Estimated by a model fitted to DFT

ML-r2SCAN+rVV10 gives Nb3Ge(100) (Pm-3n) with a Nb3Al2C(100) (P4132) overlayer an interfacial work of separation of 4.63 J m-2.
ML-r2SCAN+rVV10 predicts that Ni3Sn4(001) (C2/m) with a Nb3B2(100) (P4/mbm) overlayer has an interfacial work of separation of 3.71 J m-2.
ML-r2SCAN+rVV10 predicts that P63/mmc Co(0001) on Pm-3m SrTl(111) has an interfacial work of separation of 2.19 J m-2.
ML-r2SCAN+rVV10 gives TiGa3(112) (I4/mmm) with a Co2Si(001) (Pnma) overlayer an interfacial work of separation of 3.17 J m-2.
ML-r2SCAN+rVV10 gives Nb2Se(001) (C2/m) with a LiTl(110) (Pm-3m) overlayer an interfacial work of separation of 1.02 J m-2.
ML-r2SCAN+rVV10 gives V3B2(100) (P4/mbm) with a Tc(10-10) (P63/mmc) overlayer an interfacial work of separation of 5.73 J m-2.
ML-r2SCAN+rVV10 predicts that Fm-3m Au(100) on Pnma GeSe(100) (remark: this method failed a lab check: work of separation) has an interfacial work of separation of 1.14 J m-2.
ML-r2SCAN+rVV10 gives Pm-3m TmAu(100) on Cmcm Ca3VN3(100) (remark: this method failed a lab check: work of separation) an interfacial work of separation of 1.56 J m-2.
ML-r2SCAN+rVV10 gives MnF2(100) (P42/mnm) with a ZnWO4(010) (P2/c) overlayer an interfacial work of separation of 0.59 J m-2.
ML-r2SCAN+rVV10 predicts that LaNi2(111) (Fd-3m) with a BaAg5(0001) (P6/mmm) overlayer has an interfacial work of separation of 1.96 J m-2.
ML-r2SCAN+rVV10 predicts that Ba3Nb2O8(01-12) (R-3m) with a Ba3As2O8(01-12) (R-3m) overlayer has an interfacial work of separation of 1.76 J m-2.
ML-r2SCAN+rVV10 predicts that BaSb2O6(11-20) (P-31m) with a MnF2(101) (P42/mnm) overlayer has an interfacial work of separation of 0.99 J m-2.